Estimates for ideal, clean interfaces

{"formula": "R-3m NaScO2(0001) on F-43m SiGe(110)", "xc": "ML-r2SCAN+rVV10", "work of separation [J/m²]": 0.55}
{"formula": "film of cubic LaRu2(111) on hexagonal Zn(10-10)", "xc": "ML-r2SCAN+rVV10", "work of separation [J/m²]": 2.61}
{"formula": "P63/mmc NiAs(10-10) on P3121 GeO2(10-10)", "xc": "ML-r2SCAN+rVV10", "remark": "this method failed a lab check: work of separation", "work of separation [J/m²]": 1.5}
{"formula": "film of β-W(100) on trigonal La2O2S(0001)", "xc": "ML-r2SCAN+rVV10", "remark": "this method failed a lab check: work of separation", "work of separation [J/m²]": 2.02}